Formula & Space group & Theory & Absorption cross section per unit volume of a small sphere in water from 700 to 1350 nm [μm²/μm³] \\
\hline
tetragonal Pt₇SnSi₂ (platinum tin silicide) & #139 & ML-r2SCAN & 4.5 \\
orthorhombic Ag₃Al₂Ga₂Sr₄Zn₃ & #44 & ML-r2SCAN & 5.4 \\
Sc2Al3Ru3 & Pmna & ML-r2SCAN & 5.2 \\
NaVSe2 & R-3m & ML-r2SCAN & 4.2 \\